Machine-learning estimates, not calculations

[ML-predicted r²SCAN+rVV10] Fm-3m LaBi(100) on Fm-3m LaS(100): work of separation per unit area = 0.83 J/m2
[ML-predicted r²SCAN+rVV10] CuPd(110) on B-ended ScB2(11−21) (aluminium diboride structure) (remark: this method has passed no lab check, and failed one on pairs that react): interface separation energy = 4 J/m2